At the ML-r²SCAN shifted to the HSE06 gap level, Cd3SO6 (P2_1/c, no. 14) shows a long-wavelength limit of the optical refractive index n∞ of 1.9.

At the ML-r2SCAN meta-GGA level, Hf2TiMg3 (Cmmm, no. 65) shows a cohesive energy of 3.7 eV per atom.

According to ML-r²SCAN + SOC, C17H22La2O2 (P1, no. 1) has a r2SCAN-calculated gap including spin-orbit effects of 3.3 eV.

At the ML-r2SCAN meta-GGA level, Ge4As2O9 (Pbam, no. 55) shows a highest Γ-point LO phonon wavenumber of 904 cm^-1.

At the ML-r2SCAN meta-GGA level, BaLaPd2Ga4 (Amm2, no. 38) shows an absorption cross section per unit volume of a small sphere in water from 700 to 1350 nm of 6.1 μm²/μm³.

At the ML-r2SCAN meta-GGA level, Ca6AcGa2Pt19 (I4/mcm, no. 140) shows a dielectric loss factor ε″ at 633 nm wavelength of 23.

According to ML-r2SCAN meta-GGA, MgAg9Zn2 (P4/mmm, no. 123) has an ε2^inter(1.5 eV) of 2.3.

At the ML-HSE06 hybrid DFT level, vanadium incorporated on the Cu sublattice in BaCu6Ge2S8 (Pbcm, no. 57) (remark: further charges may be stable) shows a (0/-1) CTL below the CBM of 0.2 eV.

At the ML-r2SCAN meta-GGA level, SrPtZnGa (R3m, no. 160) shows an absorption cross section per unit volume of a small sphere in water from 400 to 700 nm of 34 μm²/μm³.

According to ML-r²SCAN+rVV10, BaMo3PO6F4 (C2/m, no. 12) has a reflectance at a wavelength of 550 nm of 10 %.

According to ML-r2SCAN meta-GGA, Zr2Cu2InSb (I-42d, no. 122) has an absolute value of the hydrostatic piezoelectric charge coefficient of 0.0 pC/N.

At the ML-r2SCAN meta-GGA level, Sb2O(SeO4)(TeO3) (P-1) shows an energy offset of the second conduction band from the first of 0.2 eV.

According to ML-r2SCAN meta-GGA, AgZn2AlO4 (I-42m, no. 121) has a r2SCAN gap without SOC of 0.8 eV.

At the ML-r2SCAN meta-GGA level, Ba2GdWO6 (Fm-3m, no. 225) shows a vibrational free energy F_vib at T = 200 K of 31 meV atom⁻¹.

At the ML-r²SCAN+U level, Sr3Mn2Ge4O14 (C2, no. 5) shows a logarithmic derivative of the magnetic moment with respect to volume of 0.2.

At the ML-r2SCAN meta-GGA level, Ca2CdN (Cmcm) shows a Debye temperature from the first moment of the phonon density of states of 385 K.